A fitted model's guesses (not simulated directly)

| Compound | Symmetry | System | Functional | Remark | Result |
|---|---|---|---|---|---|
| stannite-type CuZn2InSe4 | - | - | ML-DFT (r2SCAN) | - | mean lattice thermal conductivity with one isotope of each element at 300 K by the Boltzmann equation in r2SCAN 8.8 W/(m K) |
| Mg3Al2F12 | Ia-3d | - | ML-r²SCAN+rVV10 | - | bulk modulus 91 GPa |
| C18H10Cl8CuF4P2S2 | P-1 | - | ML-r²SCAN+rVV10 | - | formation energy -0.33 eV/atom |
| interface of InP with HgxCd1−xS (x = 0.5), strained to GaSb (001) | - | - | ML-HSE06 + spin-orbit coupling | this method failed a lab check | hole barrier from the first layer into the second 0.42 eV |
| Ba2Cd4SbAs3 | P2 | Cr on the Cd site | ML-hybrid DFT (HSE06) | further charges may be stable | transition level above valence band (+1/0) 0.07 eV |
| F-43m InAs(110) on C2/m SrBi2O4(100) | - | - | ML-r²SCAN+rVV10 with HSE06 band edges | - | valence offset (film less substrate) 1.96 eV |
| silver scandium vanadium telluride (AgScV2Te4) | P2_1/m | (001) slab | ML-r²SCAN+rVV10 | - | ionization energy 4.28 eV |
| Sc3Ni deposited on a-ZrO2 | - | - | ML-DFT (r2SCAN) | a learned potential made the glass; this method failed a lab check | effective work function 3.59 eV |
| yttrium iridium germanide (YIrGe) | Pnma | (101) slab | ML-DFT (r2SCAN) | - | surface energy 1.22 J/m2 |
| ScIn(BO3)2 | R-3 | - | ML-DFT (r2SCAN) | - | static dielectric constant 10.9 |
| ScPtAu2 intermetallic | I4/mmm | - | ML-r²SCAN, quasi-harmonic to first order | - | mean linear thermal expansion at 300 K by r2SCAN 12.6 10⁻⁶/K |
| FeAu2RhO4 | R-3m | - | ML-HSE06, on the structure from r²SCAN+U | - | electronic permittivity 8.9 |
| yttrium manganese gallium germanide (Y3MnGa3Ge2) | P-62m | - | ML-DFT (r2SCAN) | - | plasma frequency 2.10 eV |
| Eu2TlPdCN2F5 | P-1 | (001) surface | ML-DFT (r2SCAN) | - | ionization energy 4.01 eV |
| strontium hafnium tin phosphide (SrHfSn2P2) | P4mm | - | ML-r²SCAN+rVV10 | - | bulk modulus 69 GPa |
| barium rhodium silver oxide (Ba5RhAg2O) | Cmc2_1 | - | ML-DFT (r2SCAN) | - | formation energy -0.74 eV/atom |